Surrogate-model predictions

Formula & Method & Remark & Work of separation [J/m²] \\
\hline
Fm-3m ThSe(100) on P4/nmm CaHBr(001) & ML-r2SCAN+rVV10 & this method failed a lab check: work of separation & 0.3 \\
R-3m Sb(01-15) on Fd-3m YNi2(111) & ML-r2SCAN+rVV10 & - & 2.6 \\
beryllium(0001) bonded to calcium tungstate (001) & ML-r2SCAN+rVV10 & this method failed a lab check: a work of adhesion's change between two substrates & 0.5 \\
rhombohedral lanthanum aluminate (01-12) on cubic calcium oxide (100) & ML-r2SCAN+rVV10 & - & 0.8 \\
hexagonal indium nitride (11-20) on orthorhombic BaPdS2(110) & ML-r2SCAN+rVV10 & - & 1 \\
strontium(001) bonded to hafnium monosilicide (111) & ML-r2SCAN+rVV10 & this method has passed no lab check, and failed one on pairs that react & 1.5 \\
cubic AuZn(110) on hexagonal tantalum disulfide (0001) & ML-r2SCAN+rVV10 & - & 0.9 \\
P-6m2 MoP(0001) on P-43m Cu3VSe4(110) & ML-r2SCAN+rVV10 & this method failed a lab check: work of separation & 2.1 \\
tetragonal dimolybdenum nitride (101) on orthorhombic thorium disulfide (100) & ML-r2SCAN+rVV10 & this method failed a lab check: work of separation & 2.6 \\
nickel(001) bonded to TaN-ended ditantalum nitride (10−11) & ML-r2SCAN+rVV10 & this method has passed no lab check, and failed one on pairs that react & 3.6 \\
cubic molybdenum(110) on cubic strontium oxide (100) & ML-r2SCAN+rVV10 & this method failed a lab check: work of separation & 1.1 \\
cubic Pd3Sn(111) on cubic tantalum(111) & ML-r2SCAN+rVV10 & - & 4.2 \\
Fm-3m Pd(110) on Pm-3m YbPd(111) & ML-r2SCAN+rVV10 & - & 3.3 \\
monoclinic Sr2Ru3O10(100) on cubic copper(100) & ML-r2SCAN+rVV10 & - & 1.8 \\
P63/mmc Ti2AlC(0001) on P63/mmc MnTe(10-12) & ML-r2SCAN+rVV10 & this method failed a lab check: work of separation & 2.5 \\
cubic TmTl(100) on cubic thorium monophosphide (100) & ML-r2SCAN+rVV10 & - & 1.9 \\
hexagonal molybdenum mononitride (10-10) on hexagonal ytterbium disilicide (11-21) & ML-r2SCAN+rVV10 & - & 2.6 \\
tetragonal yttrium tetraboride (100) on trigonal titanium diselenide (0001) & ML-r2SCAN+rVV10 & - & 1.3 \\
Sr(111) on TiSi2(111) (C49 structure) & ML-r2SCAN+rVV10 & this method has passed no lab check, and failed one on pairs that react & 1.7 \\
trigonal Sm2O2Se(01-11) on orthorhombic gadolinium scandate (001) & ML-r2SCAN+rVV10 & - & 1.2 \\
P63/mmc AuSn(10-11) on C2/m Sc2Si2O7(010) & ML-r2SCAN+rVV10 & this method failed a lab check: work of separation & 0.9 \\
cubic YPo(100) on cubic strontium selenide (100) & ML-r2SCAN+rVV10 & this method failed a lab check: work of separation & 0.6 \\
I4/mmm Tb2O2Te(103) on R-3m RbLaSe2(0001) & ML-r2SCAN+rVV10 & - & 0.2 \\
CuZn(110) on Al-ended Nb2AlC(0001) (211 MAX structure) & ML-r2SCAN+rVV10 & this method has passed no lab check, and failed one on pairs that react & 2.9 \\